Properties predicted by machine learning (not first-principles results).

We ran ML-HSE on amorphous Al51Si41Dy8 oxide (remark: a learned potential made the glass) and found that its predicted bandgap with tail states is 5.59 eV.